Calculated results with some random noise added

Task: estimate the approximate r2SCAN meta-GGA result for P_i migration in rhombohedral LaAlO3 (net charge +5) (remark: r2SCAN's barrier changed by +0.54 eV from the smaller supercell to the larger, so it may not be converged in the cell's size).
Answer: migration barrier in all three dimensions 1.91 eV

Task: estimate the approximate r2SCAN meta-GGA result for He migration by the interstitial mechanism in GeO2 [P3121] (α-quartz, charge 0).
Answer: migration barrier along [0 0 1] 0.34 eV

Q: What does approximate r2SCAN meta-GGA give for Na_i migration in rhombohedral LiTaO3 (singly positive)?
A: The migration barrier in all three dimensions is 2.78 eV.

Task: estimate the approximate HSE06 hybrid DFT result for diffusion of carbon-site indium via carbon vacancies in diamond-cubic C (doubly negative, unpaired electrons: 1) (remark: r2SCAN's barrier changed by -0.86 eV from the smaller supercell to the larger, so it may not be converged in the cell's size).
Answer: migration barrier in all three dimensions 10.22 eV

Q: What does approximate r2SCAN meta-GGA give for diffusion of zinc-site scandium via zinc vacancies in zinc-blende ZnSe (singly negative)?
A: The migration barrier in all three dimensions is 1.4 eV.

Task: estimate the approximate HSE06 hybrid DFT result for Ga migration by the interstitial mechanism in ZnTe [F-43m] (zinc-blende, charge +1).
Answer: migration barrier in all three dimensions 1.24 eV

Q: What does approximate HSE06 hybrid DFT give for B_i migration in zinc-blende ZnS (triply positive)?
A: The migration barrier in all three dimensions is 0.8 eV.

Q: What does approximate r2SCAN meta-GGA give for diffusion of oxygen-site carbon via oxygen vacancies in zircon-type HfSiO4 (doubly negative) (remark: At the highest saddle the closed shell isn't the lowest electronic state)?
A: The migration barrier along [0 1 0] is 4.16 eV.

Task: estimate the approximate r2SCAN meta-GGA result for Ag_i migration in corundum Al2O3 (doubly positive, unpaired electrons: 1).
Answer: migration barrier in all three dimensions 2.41 eV

Q: What does approximate r2SCAN meta-GGA give for Mn_i migration in cuprite Cu2O (singly positive, unpaired electrons: 4) (remark: In r2SCAN a form with the displaced host atom further from the guest, or the host further rearranged, lies up to 0.3 eV below the lowest compact form)?
A: The migration barrier in all three dimensions is 0.19 eV.

Q: What does approximate r2SCAN meta-GGA give for Ni migration by the interstitial mechanism in ZrO2 [P21/c] (monoclinic, charge 0)?
A: The migration energy in the (1 0 0) plane is 1.43 eV.

Q: What does approximate r2SCAN meta-GGA give for Zn migration by the interstitial mechanism in TiO2 [P42/mnm] (rutile, charge +2)?
A: The migration barrier along [0 0 1] is 0.03 eV.

Task: estimate the approximate r2SCAN meta-GGA result for diffusion of silicon-site sulfur via silicon vacancies in diamond-cubic Si (singly positive, unpaired electrons: 1) (remark: The lowest form's or the saddle's largest moves, in the smaller cell and then in HSE06, add up to over 0.8 Å, so HSE06's value is less sure).
Answer: migration barrier in all three dimensions 1.86 eV

Q: What does approximate HSE06 hybrid DFT give for diffusion of gallium-site beryllium via gallium vacancies in zinc-blende GaSb (net charge -4) (remark: The guest and the vacancy have formal charges of one sign, so they may repel, and be kept together only by the definition)?
A: The migration barrier in all three dimensions is 1.39 eV.

Q: What does approximate r2SCAN meta-GGA give for Mn_i migration in rutile SnO2 (doubly positive, unpaired electrons: 5)?
A: The migration barrier along [0 0 1] is 0.28 eV.

Q: What does approximate r2SCAN meta-GGA give for Ru migration by the vacancy mechanism in Cu [Fm-3m] (fcc, on Cu's site, paired with a vacancy of Cu)?
A: The migration barrier in all three dimensions is 1.26 eV.

Q: What does approximate r2SCAN meta-GGA give for diffusion of phosphorus-site arsenic via phosphorus vacancies in zinc-blende InP (singly positive)?
A: The migration barrier in all three dimensions is 3.07 eV.

Q: What does approximate r2SCAN meta-GGA give for diffusion of oxygen-site sulfur via oxygen vacancies in rock-salt MgO (net charge 0)?
A: The migration barrier in all three dimensions is 4.87 eV.

Task: estimate the approximate r2SCAN meta-GGA result for Zn migration by the interstitial mechanism in Ge [Fd-3m] (diamond-cubic, charge +2).
Answer: migration barrier in all three dimensions 0.26 eV

Task: estimate the approximate r2SCAN meta-GGA result for diffusion of lanthanum-site yttrium via lanthanum vacancies in hexagonal La2O3 (triply negative).
Answer: migration energy in the (0 0 1) plane 2 eV

Task: estimate the approximate r2SCAN meta-GGA result for diffusion of oxygen-site carbon via oxygen vacancies in garnet Y3Al5O12 (net charge 0).
Answer: migration barrier in all three dimensions 3.14 eV

Task: estimate the approximate r2SCAN meta-GGA result for Sc migration by the vacancy mechanism in CaF2 [Fm-3m] (fluorite-type, on Ca's site, paired with a vacancy of Ca, charge -1).
Answer: migration barrier in all three dimensions 1.98 eV

Q: What does approximate r2SCAN meta-GGA give for W_i migration in bixbyite Y2O3 (doubly positive, unpaired electrons: 2)?
A: The migration barrier in all three dimensions is 2.28 eV.

Task: estimate the approximate r2SCAN meta-GGA result for diffusion of aluminum-site silicon via aluminum vacancies in fcc Al.
Answer: migration barrier in all three dimensions 0.75 eV

Task: estimate the approximate r2SCAN meta-GGA result for Ni migration by the interstitial mechanism in YF3 [Pnma] (orthorhombic, charge 0).
Answer: migration barrier along [0 1 0] 1.1 eV

Q: What does approximate r2SCAN meta-GGA give for B_i migration in wurtzite AlN (singly negative, unpaired electrons: 2) (remark: If the spin changes on the way, to 0 unpaired electrons, the barrier in r2SCAN could be as low as 0.70 eV; In HSE06 the form with 0 unpaired electrons is 0.08 eV lower, and its own barrier is 0.64 eV)?
A: The migration energy in the (0 0 1) plane is 1.72 eV.

Q: What does approximate HSE06 hybrid DFT give for He_i migration in bulk 2H-MoS2 (net charge 0)?
A: The migration energy in the (0 0 1) plane is 0.92 eV.

Q: What does approximate r2SCAN meta-GGA give for vanadium migration by the interstitial mechanism in InGaZnO4 [P2/m] (ordered crystalline, charge +4, unpaired electrons: 1) (remark: In r2SCAN a form with the displaced host atom further from the guest, or the host further rearranged, lies up to 0.4 eV below the lowest compact form)?
A: The migration barrier along [0 1 0] is 1.07 eV.

Task: estimate the approximate r2SCAN meta-GGA result for diffusion of hafnium-site tantalum via hafnium vacancies in monoclinic HfO2 (triply negative).
Answer: migration barrier along [0 0 1] 3.49 eV

Q: What does approximate r2SCAN meta-GGA give for Mg_i migration in wurtzite GaN (doubly positive)?
A: The migration barrier in all three dimensions is 1.96 eV.

Q: What does approximate r2SCAN meta-GGA give for Ge migration by the interstitial mechanism in GaAs [F-43m] (zinc-blende, charge 0)?
A: The migration barrier in all three dimensions is 0.67 eV.